Rough figures, taken from calculations and perturbed at random.

For a H–F defect pair (H_i–F_i) in monoclinic hafnia (P21/c, #14) (remark: F_i–H_i can rearrange into a lower defect; the host may rearrange around F_i(0); F_i can rearrange into a lower defect), we find the approximate DFT-HSE06 binding energy (positive if they attract) (between neutral defects) to be 4.9 eV.
The approximate DFT-r2SCAN valence band offset (In0.5Ga0.5P less GaAs) for the interface of In0.5Ga0.5P on GaAs(001) is about -0.35 eV.
Approximate DFT-r2SCAN predicts the binding energy (positive if they attract) (Mg_Si(-2) + Ti_Si(0) → Mg_Si–Ti_Si(-2)) for a Ti–Mg defect pair (Ti_Si–Mg_Si) in 4H-silicon carbide to be 0.31 eV.
[approximate r²SCAN+rVV10] The unrelaxed work of separation for the ML MoS2/NbS2 interface is about 0.18 J/m².
The approximate r²SCAN with HSE06 band edges result for the electron barrier of the Mo/H-terminated diamond (110) metal-semiconductor junction (remark: this method failed its lab check) is about 4.97 eV.
We consider a Ti–Be defect pair (Ti_Ga–Be_Ga) in β-gallium(III) oxide, for which the approximate DFT-HSE06 binding energy (positive if they attract) (between neutral defects) is 2.70 eV.
The predicted metastable transition level above valence band (0/-1) for a missing Ti atom (v_Ti) in tetragonal STO (remark: sensitive to the host's soft mode; the perfect host can distort, which the reference lacks; the host may rearrange around v_Ti(0); v_Ti can rearrange into a lower defect), using approximate DFT-r2SCAN, is 1.09 eV.
Property: migration barrier (within the (0 0 1) plane); system: W diffusing interstitially in rutile titanium dioxide (net charge +6); approximate DFT-r2SCAN value: 1.52 eV.
What does approximate DFT-HSE06 give for the transition level below conduction band (-1/-2) of a Hf–B defect pair (Hf_Si–B_Si) in β-silicon nitride (remark: some electrons of B_Si–Hf_Si(-2) may be the host's own)? about 0.58 eV.
Note that the approximate DFT-HSE06 binding energy (positive if they attract) (Fermi level at the host's own trapped hole's level) for a Ti–C defect pair (Ti_Hf–C_O) in monoclinic hafnia (P21/c, #14) (remark: C_O–Ti_Hf(+6) may not be converged; the host may rearrange around C_O(+6); C_O(+6) may not be converged) is 0.85 eV.
